Surrogate-model predictions

monoclinic HfO₂ (P2₁/c, No. 14), (Na_Hf + Naᵢ) complex
functional: surrogate HSE
binding energy (positive if they attract) (between neutral defects): 5.44 eV

4H-SiC, (Nb_C + Si_C) complex
functional: estimated HSE
binding energy (positive if they attract) (Nb_C(0) + Si_C(0) → Nb_C–Si_C(0)): 0.21 eV

theta-Al2O3 (C2/m), Br on O's site next to F on O's site
functional: surrogate HSE
binding energy (positive if they attract) (Br_O(-1) + F_O(-1) → Br_O–F_O(-2)): 1.03 eV

alpha-quartz SiO₂ (P3₂21, No. 154), (Vac_Si + Kᵢ) complex
functional: ML-HSE
binding energy (positive if they attract) (v_Si(-1) + K_i(+1) → v_Si–K_i(0)): 3.41 eV